Estimated by a model fitted to DFT

At the ML-estimated r2SCAN+rVV10 level, the orthorhombic CuTe (001)/hexagonal Ti2GaC (0001) interface shows a work of separation of 2.48 J/m². At the ML-estimated r2SCAN+rVV10 level, the hexagonal MnTe (10-10)/tetragonal PrOBr (001) interface shows a work of separation of 0.23 J/m². According to ML-estimated r2SCAN+rVV10, the tetragonal SnO2 (110)/cubic Ca3BiN (110) interface has a work of separation of 1.78 J/m². According to ML-estimated r2SCAN+rVV10, P-3m1 TiSe2(0001) on I-42m Cu2ZnGeSe4(101) (remark: this method failed a lab check: work of separation) has a work of separation of 0.28 J/m².